Estimates, from a fitted model

# ML-estimated thermal conductivity [W/(m K)]
MnBiSeO: 1.8
Na2Cr3As3: 4.3
Cs4ZnBr6: 0.43
ScAsOF4: 1.8
Co1.005Nb2.97S6Ta0.03: 3.6
KHo(WO4)2: 2.9
P4/nmm LiBiSeO: 1.1
K0.1Rb1.9Cd2S3O12: 1.4
ZnSnP0.55As1.45: 2.9
Rb4I6Sn: 0.37
Ba3Ir2O7: 2.3
Ni2B5HO10: 8
Fe4O12Pt3: 13
P-1 Rb(SbS2)2: 0.9
CeFe3.92Os0.08As12: 4.6
Cs0.92Rb0.08Ag5Te3: 0.17